Rough figures, taken from calculations and perturbed at random

At the approximate HSE06 level, the Ti-Li pair (Ti_Hf–Li_i) in monoclinic HfO2 shows a pair binding energy for neutral defects (isolated defects minus complex) of 3.01 eV.
According to approximate HSE06, the As-Mg pair (As_Si–Mg_Si) in α-quartz SiO2 (#154) (remark: the host may rearrange around Mg_Si(0)) has a pair binding energy for neutral defects (isolated defects minus complex) of 4.31 eV.
According to approximate HSE06, the F-vacancy pair (F_N–V_Ga) in wurtzite GaN (#186) has a pair binding energy for (F_N–V_Ga) (q = +2) formed from F_N (q = +2) + V_Ga (q = 0) (isolated defects minus complex) of 2.08 eV.
At the approximate HSE06 level, the Te-vacancy pair (Te_As–V_Ga) in CuAu-I ordered InGaAs2 (alloy in an ordered configuration) (remark: v_Ga can rearrange into a lower defect) shows a pair binding energy for (Te_As–V_Ga) (q = -2) formed from Te_As (q = +1) + V_Ga (q = -3) (isolated defects minus complex) of 0.99 eV.
According to approximate HSE06, the Al-vacancy pair (Al_Si–V_C) in zinc blende SiC has a pair binding energy for (Al_Si–V_C) (q = +1) formed from Al_Si (q = -1) + V_C (q = +2) (isolated defects minus complex) of 1.66 eV.
According to approximate HSE06, the Be-O pair (Be_C–O_C) in cubic diamond (C) has a pair binding energy for (Be_C–O_C) (q = +1) formed from Be_C (q = 0) + O_C (q = +1) (isolated defects minus complex) of 4.59 eV.
At the approximate HSE06 level, the S-S pair (S_As–S_As) in zinc blende GaAs shows a pair binding energy for (S_As–S_As) (q = +2) formed from S_As (q = +1) + S_As (q = +1) (isolated defects minus complex) of -0.16 eV.
At the approximate HSE06 level, Hf on Al's site next to interstitial H in alpha-Al2O3 (R-3c) shows a pair binding energy for (Hf_Al–H_i) (q = +2) formed from Hf_Al (q = +1) + H_i (q = +1) (isolated defects minus complex) of 0.03 eV.
At the approximate HSE06 level, the B-C pair (B_Al–C_N) in wurtzite AlN shows a pair binding energy for Fermi level at the conduction band minimum (isolated defects minus complex) of 0.4 eV.